Formula  Symmetry  System  Theory  Remark  Result
LaLuZn4NiRu  Cmcm  -  ML-r²SCAN  -  K0 94 GPa
AgBi2PdO6 (01-12) surface  R3  -  ML-r²SCAN  -  surface energy 0.6 J/m^2
Sr3Te2O9  P63/mmc  -  ML-r²SCAN  -  electronic contribution to the dielectric constant from r2SCAN 3.4
Ta9Cu4WN5  P42/m  -  ML-r2SCAN+rVV10  without LO-TO splitting  maximum zone-center phonon frequency (no LO-TO splitting) 654 cm⁻¹
amorphous Ti40Si34Ba26 oxynitride with 19% N  -  -  ML-r2SCAN+rVV10  a learned potential made the glass  elastic modulus (E) 80 GPa
SrNi5Zn7  Imm2  -  ML-r²SCAN  -  predicted bandgap 0.0 eV
AcRhO3  Pm-3m  -  ML-vdW-DF3-opt2  -  predicted bandgap 0.0 eV
CrSiCO7  P-4  -  ML-HSE06  -  predicted bandgap 3.7 eV
LiAg5Mo2S9  I212121  -  ML-r2SCAN+rVV10  -  average electron effective mass 2.0 m_e
La3YGa4O12  Pm  -  ML-r²SCAN  -  ε(0) 23
Pt(100)/BaTiF6(10-10)  -  -  ML-r2SCAN+rVV10  this method failed a lab check  work of separation per unit area 0.4 J/m^2
Ca3Si12Sb2Pd13  F-43m  (110) surface  ML-r2SCAN+rVV10  -  surface energy 1.1 J/m^2
TlLa2S4Cl  C2/m  Cl_{S}, Δμ at the growth limit of lowest defect ΔHf  ML-r2SCAN+rVV10 with HSE06 band edges  further charges may be stable  energy of defect formation with the Fermi level at the gap centre 0.1 eV
amorphous SiO2/HfO2 with a mixed-oxide dipole layer (50% Lu, 50% Tm, 3.6×10¹⁴ cations/cm²)  -  -  ML-r²SCAN  a learned potential made the glass; this method failed a lab check; the HfO2 is largely crystalline  ΔVth -0.24 V
monolayer PtTe2 on IrO2(110)  -  -  ML-r2SCAN+rVV10 with HSE06 band edges  this method failed a lab check  φBn 0.8 eV
bilayer RhTeCl  -  -  ML-r2SCAN+rVV10  this method failed a lab check  separation energy per unit area 0.29 J/m^2
Ba7Mn5F29  P-4  -  ML-r2SCAN+U  -  shear modulus G 21 GPa
TaSe2–phosphorene monolayer interface  -  -  ML-r2SCAN+rVV10  -  work of separation without relaxation 0.3 J/m^2
a-Ge51Sb22Te4S23 (at.%)  -  -  ML-r2SCAN+rVV10  a learned potential made the glass  dens. 4.9 g/cc
Ca3AlAs3  Cmce  Al_{i}, Δμ at the growth limit of lowest defect ΔHf  ML-r2SCAN+rVV10 with HSE06 band edges  further charges may be stable  energy of defect formation with the Fermi level at the gap centre 2.1 eV
junction between GaAs0.9375P0.0625 and AlP on a (001) In0.5Al0.5P substrate  -  -  ML-HSE06 + spin-orbit coupling  this method failed a lab check  valence band lineup (GaAs0.9375P0.0625 measured from AlP) 0.9 eV
Mg9Ru4Ca5Sb9 (112) surface  I-4m2  -  ML-RPBE  -  DFT-RPBE CO adsorption energy -2.1 eV
Y3ErO6  R-3  Y_{Er}  ML-r2SCAN with HSE06 band edges  further charges may be stable; 4f levels left out  acceptor ionization energy (0/1−) 5.9 eV
ThMo6O8 (11-20) surface  R-3  -  ML-RPBE  -  adsorption energy of atomic hydrogen at the GGA-RPBE level 0.0 eV